Rough figures, taken from calculations and perturbed at random

beta-Ga2O3 [C2/m], C on O's site next to Li on Ga's site / approximate HSE06 (remark: C_O–Li_Ga(-1) has rearranged away from the named sites) / binding energy ((C<sub>O</sub>–Li<sub>Ga</sub>)<sup>-1</sup> from C<sub>O</sub><sup>+1</sup> + Li<sub>Ga</sub><sup>-2</sup>, isolated defects minus complex) 1.83 eV
monoclinic HfO2 [P21/c], In on Hf's site next to Ti on Hf's site / approximate HSE06 (remark: the host may rearrange around In_Hf–Ti_Hf(+1); the host may rearrange around In_Hf(+1)) / binding energy (Fermi level at the host's own trapped hole's level, isolated defects minus complex) -0.01 eV
zircon (ZrSiO<sub>4</sub>), F<sub>O</sub>-P<sub>Si</sub> pair / approximate HSE06 (remark: the host may rearrange around F_O(-1)) / binding energy ((F<sub>O</sub>–P<sub>Si</sub>)<sup>0</sup> from F<sub>O</sub><sup>-1</sup> + P<sub>Si</sub><sup>+1</sup>, isolated defects minus complex) 2.15 eV
theta-Al<sub>2</sub>O<sub>3</sub>, F<sub>O</sub>-Va<sub>Al</sub> pair / approximate HSE06 / binding energy ((F<sub>O</sub>–Va<sub>Al</sub>)<sup>0</sup> from F<sub>O</sub><sup>+1</sup> + Va<sub>Al</sub><sup>-1</sup>, isolated defects minus complex) 1.49 eV
2H-WS<sub>2</sub> [P6<sub>3</sub>/mmc], N<sub>S</sub>-Ta<sub>W</sub> pair / approximate HSE06 / binding energy ((N<sub>S</sub>–Ta<sub>W</sub>)<sup>-2</sup> from N<sub>S</sub><sup>-1</sup> + Ta<sub>W</sub><sup>-1</sup>, isolated defects minus complex) -0.46 eV
diamond cubic Si [Fd-3m], Al<sub>Si</sub>-Ge<sub>Si</sub> pair / approximate HSE06 / binding energy (E<sub>F</sub> at midgap, isolated defects minus complex) -0.18 eV
monoclinic ZrO2 [P21/c], Si on Zr's site next to interstitial O / approximate HSE06 / binding energy ((Si<sub>Zr</sub>–O<sub>i</sub>)<sup>0</sup> from Si<sub>Zr</sub><sup>0</sup> + O<sub>i</sub><sup>0</sup>, isolated defects minus complex) 1.33 eV
cubic diamond (C), As<sub>C</sub>-Va<sub>C</sub> pair / approximate HSE06 / binding energy (E<sub>F</sub> at the VBM, isolated defects minus complex) 4.15 eV
ZnTe [F-43m], N on Te's site next to P on Te's site / approximate HSE06 / binding energy (neutral pair from neutral constituents, isolated defects minus complex) -0.08 eV